Estimated by a model fitted to DFT

We ran surrogate r²SCAN+rVV10 on the Y5Ge3(10-10) (P63/mcm)/Hf3Si2(110) (P4/mbm) interface and found that its work per unit area to separate the interface into two free surfaces is 3.2 J/m^2. When the P(010) (Cmce)/NaCl(110) (Fm-3m) interface is calculated with surrogate r²SCAN+rVV10, the work per unit area to separate the interface into two free surfaces is 0.3 J/m^2. When the Sr2Ta2O7(010) (Cmcm)/Sb2S3(100) (Pnma) interface is calculated with surrogate r²SCAN+rVV10, the work per unit area to separate the interface into two free surfaces is 0.4 J/m^2. When the CoGa(110) (Pm-3m)/NbAs2(20-1) (C2/m) interface is calculated with surrogate r²SCAN+rVV10, the work per unit area to separate the interface into two free surfaces is 2.3 J/m^2.